Estimates, from a fitted model

MgGeS3 is known to have a room-temperature ML-estimated shear sound velocity of 2.9 km·s⁻¹.
Tm0.5Gd0.5's room-temperature ML-estimated bulk modulus B is 42 GPa.
Actually the ML-estimated thermal conductivity of OZnBi is 7.3 W/(m K).
Likewise, LiCu3(MnN3)2 possesses an ML-estimated bulk modulus of 122 GPa.
Reminder to self: ML-estimated θ_D of Mg6Ni16Ga7 = 390 K.
Key facts about GaCu2P2
• ML-estimated Debye temperature Θ_D: 405 K
Panel (b): In0.92Ga0.08As0.56Sb0.44, room-temperature ML-estimated fundamental band gap 0.08 eV.
Zn3CdTe4, ML-estimated band gap: 2.08 electron volts (RT)